Machine-learning estimates, not calculations

Within estimated r2SCAN+rVV10, Sn(110) [I4_1/amd]/InTe(111) [Fm-3m] is found to have a W_sep of 0.84 J m-2. Within estimated r2SCAN+rVV10, P63/mmc MnSb(10-11) on C2/m Ni3Sn4(100) is found to have a W_sep of 2.47 J m-2. Within estimated r2SCAN+rVV10, MoC(11-20) [P-6m2]/KAgO(101) [I4/mmm] (remark: this method failed a lab check: work of separation) is found to have a W_sep of 1.48 J m-2. Within estimated r2SCAN+rVV10, ThN(111) [Fm-3m]/Bi2Ir2O7(111) [Fd-3m] is found to have a W_sep of 6.36 J m-2. ZnTe(111)B [F-43m]/CuI(111)B [F-43m] was studied in estimated r2SCAN+rVV10, where its W_sep equals 0.3 J m-2. Os(0001) [P6_3/mmc]/ScBO3(10-14) [R-3c] was studied in estimated r2SCAN+rVV10 (remark: this method failed a lab check: work of separation), where its W_sep equals 1.13 J m-2. W(110) [Im-3m]/MoS2(0001) [R3m] was studied in estimated r2SCAN+rVV10 (remark: this method failed a lab check: work of separation), where its W_sep equals 1.47 J m-2. YSi2(001) [I4_1/amd]/LaPb3(110) [Pm-3m] was studied in estimated r2SCAN+rVV10, where its W_sep equals 1.5 J m-2. Within estimated r2SCAN+rVV10, YCu5(11-21) [P6/mmm]/BaCu2Se2(001) [Pnma] (remark: this method failed a lab check: work of separation) is found to have a W_sep of 2.65 J m-2. Within estimated r2SCAN+rVV10, Al(100) [Fm-3m]/AgGaS2(103) [I-42d] (remark: this method failed a lab check: work of separation) is found to have a W_sep of 1.3 J m-2. Within estimated r2SCAN+rVV10, Ga7Te10(01-12) [R32]/Cu2O(110) [Pn-3m] is found to have a W_sep of 1.06 J m-2. ZrTe2(0001) [P-3m1]/CoAl(100) [Pm-3m] was studied in estimated r2SCAN+rVV10, where its W_sep equals 2.23 J m-2. Cu(100) [Fm-3m]/Pd3Sn(100) [Pm-3m] was studied in estimated r2SCAN+rVV10, where its W_sep equals 3.63 J m-2. Within estimated r2SCAN+rVV10, As(0001) [R-3m]/LaGa2(0001) [P6/mmm] is found to have a W_sep of 1.87 J m-2. BeS(100) [F-43m]/LiNbO2(0001) [P6_3/mmc] was studied in estimated r2SCAN+rVV10, where its W_sep equals 1.45 J m-2. Within estimated r2SCAN+rVV10, Pt2B(0001) [P6_3/mmc]/CdSe(111)A [F-43m] (remark: this method failed a lab check: work of separation) is found to have a W_sep of 1.34 J m-2. Pt2Te3(0001) [R-3m]/BaCl2(100) [Pnma] was studied in estimated r2SCAN+rVV10 (remark: this method failed a lab check: work of separation), where its W_sep equals 0.21 J m-2. Within estimated r2SCAN+rVV10, Pnma Ni3B(010) on P63/mmc Ti2GaN(0001) is found to have a W_sep of 5.65 J m-2. Al(111) on an YB-terminated YB2(11−21) substrate was studied in estimated r2SCAN+rVV10 (remark: this method has passed no lab check, and failed one on pairs that react), where its W_sep equals 2.28 J m-2. Within estimated r2SCAN+rVV10, Sc3InN(100) [Pm-3m]/ZrIr3(100) [Pm-3m] is found to have a W_sep of 4.72 J m-2. Within estimated r2SCAN+rVV10, Pm-3m BaNbO3(111) on Fm-3m Rb2PtCl6(111) (remark: this method failed a lab check: work of separation) is found to have a W_sep of 1.66 J m-2. In(001) [I4/mmm]/Ag2SiS3(001) [P2_1/c] was studied in estimated r2SCAN+rVV10 (remark: this method failed a lab check: work of separation), where its W_sep equals 0.58 J m-2. Within estimated r2SCAN+rVV10, Sr2GeSe4(010) [Ama2]/Cs2PtCl6(110) [Fm-3m] is found to have a W_sep of 0.37 J m-2. Within estimated r2SCAN+rVV10, Nb2Se9(001) [P-1]/CdGeAs2(100) [I-42d] is found to have a W_sep of 0.45 J m-2. Within estimated r2SCAN+rVV10, MoO2(101) [P4_2/mnm]/ZnS(110) [F-43m] (remark: this method failed a lab check: work of separation) is found to have a W_sep of 0.73 J m-2. Within estimated r2SCAN+rVV10, SrCaGe(100) [Pnma]/ZnWO4(010) [P2/c] is found to have a W_sep of 1.04 J m-2. Within estimated r2SCAN+rVV10, SrRuO3(010) [Pnma]/Cs(100) [Im-3m] is found to have a W_sep of 1.7 J m-2. Within estimated r2SCAN+rVV10, Pd2Si(10-10) [P-62m]/CaCrO4(110) [I4_1/amd] (remark: this method failed a lab check: work of separation) is found to have a W_sep of 1.01 J m-2. AlN(11-20) [P6_3mc]/NaMgF3(001) [Pnma] was studied in estimated r2SCAN+rVV10, where its W_sep equals 1.71 J m-2. Ba(110) on a MgF2(100) substrate was studied in estimated r2SCAN+rVV10 (remark: this method failed a lab check: a work of adhesion's change between two substrates), where its W_sep equals 0.43 J m-2. Ti3AlN(111) [Pm-3m]/ScSb(100) [Fm-3m] was studied in estimated r2SCAN+rVV10, where its W_sep equals 2.27 J m-2. Pm-3m ScPd3(110) on Pnma MoO3(100) was studied in estimated r2SCAN+rVV10 (remark: this method failed a lab check: work of separation), where its W_sep equals 2.2 J m-2.